Machine-learning estimates, not calculations

At the estimated r2SCAN+rVV10 level, Fd-3m ZnGa2O4(100) on F-43m InAs(110) shows a work per unit area to separate the interface into two free surfaces of 1.11 J/m^2. According to estimated r2SCAN+rVV10, Pnma Ir2Si(100) on Pnma Sr2Si(001) (remark: this method failed a lab check: work of separation) has a work per unit area to separate the interface into two free surfaces of 2.58 J/m^2. According to estimated r2SCAN+rVV10, Fm-3m Co2MnGe(111) on P-3m1 MgBr2(0001) (remark: this method failed a lab check: work of separation) has a work per unit area to separate the interface into two free surfaces of 0.45 J/m^2. According to estimated r2SCAN+rVV10, CdF₂(111) deposited on BeS(110) has a work per unit area to separate the interface into two free surfaces of 1.44 J/m^2.